Surrogate-model predictions

Within ML-estimated HSE06, B on C's site next to interstitial N in 4H-SiC in P63mc (remark: shallow levels aren't counted) is found to have a transition level above valence band (0/-1) of 2.34 eV.
Within estimated HSE06, a pair made of a substitutional boron impurity at the hafnium site and a substitutional carbon impurity at the oxygen site in monoclinic hafnium(IV) oxide (remark: shallow levels aren't counted) is found to have a transition level above valence band (+3/+1) of 3.05 eV.
A pair made of a substitutional gallium impurity at the zinc site and zinc on the oxygen site in wurtzite zinc monoxide was studied in ML-predicted HSE06 (remark: shallow levels aren't counted), where its transition level above valence band (+5/+3) equals 0.54 eV.
Within surrogate HSE06, a pair made of a copper interstitial and a hydrogen interstitial in β-gallium sesquioxide (remark: shallow levels aren't counted) is found to have a transition level above valence band (+2/0) of 3.6 eV.